Surrogate-model predictions

BaZnF₄(010) (Cmc2₁) on a Pb₃O₄(100) (Pbam) substrate was studied in estimated r²SCAN+rVV10, where its work of separation equals 0.5 J/m².
Within estimated r²SCAN+rVV10, ScB₂(101̄1) (P6/mmm) on a GaN(110) (F4̄3m) substrate (remark: this method failed a lab check: work of separation) is found to have a work of separation of 2.8 J/m².
Pm-3m LaMg(110) on I4/mmm In(101) was studied in estimated r²SCAN+rVV10, where its work of separation equals 1.8 J/m².
Within estimated r²SCAN+rVV10, YGe₃(021) (Cmcm) on a Cu(100) (Fm3̄m) substrate is found to have a work of separation of 2.3 J/m².
TiAlN₂(001) (P4/mmm) [rock salt (100)] on a Ti₃AlC(111) (Pm3̄m) substrate was studied in estimated r²SCAN+rVV10, where its work of separation equals 3 J/m².
TaSb₂(201̄) (C2/m) on a TiSb₂(112) (I4/mcm) substrate was studied in estimated r²SCAN+rVV10, where its work of separation equals 1.2 J/m².
AuSn₄(010) (Ccce) on a TlBiTe₂(101̄4) (R3̄m) substrate was studied in estimated r²SCAN+rVV10 (remark: this method failed a lab check: work of separation), where its work of separation equals 0.6 J/m².
TiSi(110) (Pnma) on a RuP₂(010) (Pnnm) substrate was studied in estimated r²SCAN+rVV10 (remark: this method failed a lab check: work of separation), where its work of separation equals 2.6 J/m².
W(110) (Im3̄m) on a La₂O₂Te(103) (I4/mmm) substrate was studied in estimated r²SCAN+rVV10 (remark: this method failed a lab check: work of separation), where its work of separation equals 1.5 J/m².
Within estimated r²SCAN+rVV10, Si(100) (Fd3̄m) on a Sr₂TiO₄(001) (I4/mmm) substrate is found to have a work of separation of 2.1 J/m².
Within estimated r²SCAN+rVV10, ScPt₃(110) (Pm3̄m) on a NbN(101̄0) (P6̄m2) substrate is found to have a work of separation of 2.8 J/m².
Sr₂Si(100) (Pnma) on a ZnO(101̄0) (P6₃mc) substrate was studied in estimated r²SCAN+rVV10, where its work of separation equals 1.6 J/m².